Machine-learning estimates, not calculations

Compound  Symmetry  System  Theory  Result
α-quartz SiO2  -  complex formed by a vanadium interstitial defect and a substitutional hafnium impurity at the silicon site  ML-predicted DFT-HSE06  complex binding energy for (Hf_{Si}–vanadium_{i})^+ formed from Hf_{Si}^0 + vanadium_{i}^+ (> 0 is attractive) 0.34 eV
zinc-blende InP  -  single Na interstitial next to a single In vacancy  ML-HSE06  binding energy of the pair in charge state +1 0.29 eV
monoclinic HfO2  P21/c  Fe_Hf substitution next to a W_Hf substitution  estimated HSE06  complex binding energy for total charge -2 0.07 eV
beta-Si3N4  P63/m  Ti substituting for Si paired with Zn on the Si site  ML-predicted HSE06  energy released by the reaction Ti_Si(0) + Zn_Si(0) → Ti_Si–Zn_Si(0) 0.35 eV
4H-SiC  -  first-neighbour pair formed by the H interstitial and Be substituting for C  ML-HSE06  pair binding energy (Be_C(-2) + H_i(+1) → Be_C–H_i(-1)) 2.71 eV
α-Al2O3  R-3c  Hf on Al's site next to interstitial vanadium (V, which isn't a vacancy)  ML-estimated HSE  E$_{bind}$ (Hf$_\text{Al}$[+1] + vanadium$_\text{i}$[+3] ⇌ (Hf$_\text{Al}$–vanadium$_\text{i}$)[+4], positive means attraction) -1.19 eV
monoclinic IGZO (InGaZnO4)  P2/m, monoclinic  vanadium in an interstitial position complexed with Be in an interstitial position, ordered arrangement of the alloy atoms  estimated DFT-HSE06  pair binding energy (energy released on pairing) for Be_{i}^2+ + vanadium_{i}^0 + e⁻ -> (Be_{i}–vanadium_{i})^1+ 0.64 eV
wurtzite GaN  -  extra Co atom between lattice sites immediately neighbouring a single Fe atom replacing Ga  ML-estimated HSE06  binding energy for all-neutral constituents 1.52 eV
bulk hexagonal BN  -  Zn on the B sublattice as a nearest neighbour of the Li_B substitutional defect  ML-HSE06  binding energy associated with Li_B(-1) + Zn_B(-1) → Li_B–Zn_B(-2) 0.05 eV
zinc-blende GaAs  -  Si-on-Ga substitution and F at a site normally held by As on neighbouring sites  ML-estimated HSE06  binding energy (positive if they attract) (Fermi level at the valence band's top) -0.27 eV
beta-Ga2O3  C2/m  Be on Ga's site next to La on Ga's site  surrogate HSE06  binding energy (positive if they attract) (Be_Ga(0) + La_Ga(0) → Be_Ga–La_Ga(0)) 0.61 eV
2H-WSe2  P63/mmc  complex of substitutional Ge on the W sublattice and Hf on the W site  ML-HSE06  binding energy for E_F pinned at the conduction band's bottom -1.37 eV
HfZrO4  Pc  cadmium on the zirconium site next to nitrogen substituting for oxygen, an ordered alloy  surrogate HSE06  fixed-charge binding energy for Cd_Zr(-1) + N_O(+3) → Cd_Zr–N_O(+2) 2.57 eV
2H-AlN  -  Zr_Al-C_i pair  ML-predicted HSE06  energy released by the reaction Zr_Al(+1) + C_i(+1) → Zr_Al–C_i(+2) -0.04 eV
rutile SnO2  -  B substituting for Sn paired with a single F interstitial at nearest-neighbour distance  ML-predicted HSE06  binding energy (positive if they attract) (B_Sn(0) + F_i(0) → B_Sn–F_i(0)) 1.4 eV
wurtzite ZnO  -  nearest-neighbor pair of Y at a Zn site and an Al atom occupying a Zn site  ML-HSE06  energy lowering upon pairing, Al_Zn(+1) + Y_Zn(+1) → Al_Zn–Y_Zn(+2) -0.42 eV
CuAu-type InGaAs2  -  O_As-Sr_Ga complex, an ordered alloy  estimated HSE06  stabilization energy of the pair in O_As(+1) + Sr_Ga(-1) → O_As–Sr_Ga(0) 1.51 eV
periclase (MgO)  -  Nb substituting for Mg next to Sc at a Mg site  ML-predicted HSE06  binding energy (positive if they attract) (Fermi level at the valence band's top) -1.26 eV
bixbyite In2O3  -  nearest-neighbor pair of manganese in place of one indium atom and a F_O substitution  estimated HSE06  binding energy of the complex formed via F_O(+1) + Mn_In(0) → F_O–Mn_In(+1) 0.12 eV
zircon, ZrSiO4  -  Hf atom occupying a Zr site next to Zn substituting for Si  estimated HSE06  energy lowering upon pairing, Hf_Zr(0) + Zn_Si(0) → Hf_Zr–Zn_Si(0) 0.24 eV
fluorite CaF2  -  boron at a calcium site next to a Na_i interstitial  ML-estimated HSE06  fixed-charge binding energy for B_Ca(+1) + Na_i(+1) → B_Ca–Na_i(+2) 0.23 eV
silicon  -  substitutional Bi on the Si sublattice paired with interstitial Na  ML-predicted HSE06  E_B (neutral) 0.18 eV
baddeleyite (ZrO2)  -  La on Zr's site next to interstitial Cl  ML-estimated HSE06  binding energy of the complex formed via La_Zr(-1) + Cl_i(0) → La_Zr–Cl_i(-1) 0.54 eV
zinc-blende GaP  -  As-on-P substitution as a nearest neighbour of one Si atom in place of a host Ga atom  estimated HSE06  binding energy (positive if they attract) (Fermi level at the valence band's top) 0.02 eV
rhombohedral LaAlO3  R-3c  Ti_Al-Y_Al complex  ML-HSE06  Fermi-level-dependent binding energy at the valence band's top 0 eV
C  Fd-3m  C_i defect in the first coordination shell of substitutional Ba on the C site  ML-estimated HSE06  energy released by the reaction Ba_C(+1) + C_i(0) → Ba_C–C_i(+1) 4.91 eV